| Formula | Space group | Method | Remark | ω_max(Γ) [1/cm] |
|---|---|---|---|---|
| Mg2SeS | R3m | ML-r2SCAN+rVV10 | without LO-TO splitting | 349 |
| TlSCN | Pbcm | ML-r2SCAN | without LO-TO splitting | 2054 |
| K2LiCoH6 | Pnnm | ML-r2SCAN+rVV10 | without LO-TO splitting | 1904 |
| BaSr2La6Hf3O18 | Cc | ML-r2SCAN | without LO-TO splitting | 679 |
| BaMg4Ge3 | P4/mmm | ML-r2SCAN | without LO-TO splitting | 291 |
| PbHf2O5 | Cmmm | ML-r2SCAN+U | without LO-TO splitting | 783 |
| Rb2Y2HfSe6 | C2/m | ML-r2SCAN+rVV10 | without LO-TO splitting | 217 |
| La6WO12 | R-3 | ML-HSE06 | without LO-TO splitting | 763 |
| LiBiIn4S8 | R3m | ML-r2SCAN | without LO-TO splitting | 365 |
| TbB3O6 | P-3m1 | ML-r2SCAN | without LO-TO splitting | 1436 |
| SrGaInSe4 | P4/nbm | ML-r2SCAN+rVV10 | without LO-TO splitting | 283 |
| FeAs4 | C2/c | ML-r2SCAN | without LO-TO splitting | 321 |
| In4Ga4GePdO16 | P-1 | ML-r2SCAN | without LO-TO splitting | 761 |
| Rb2(N3)Br | P4/mbm | ML-r2SCAN | without LO-TO splitting | 2104 |
| Cu4Zn3Ga2 | P4/mmm | ML-r2SCAN | without LO-TO splitting | 240 |
| Sc2S3 | Fddd | ML-r2SCAN | without LO-TO splitting | 371 |
| Be3Al2N4 | Pnna | ML-r2SCAN | without LO-TO splitting | 967 |
| Li3Tl5Ti6Ta2O26 | P2 | ML-r2SCANh | without LO-TO splitting | 841 |
| MgPdTeO6 | P-31c | ML-r2SCAN+U | without LO-TO splitting | 697 |
| Li7O2F3 | I4/mmm | ML-r2SCAN+rVV10 | without LO-TO splitting | 660 |
| Rb2UGeO6 | P42/m | ML-r2SCAN | without LO-TO splitting | 889 |
| Sc6Rh7Al16 | Fm-3m | ML-r2SCAN | without LO-TO splitting | 386 |
| ZnGeF6 | R-3 | ML-r2SCAN | without LO-TO splitting | 655 |
| Be24Co21Rh3C8 | Pmm2 | ML-r2SCAN | without LO-TO splitting | 912 |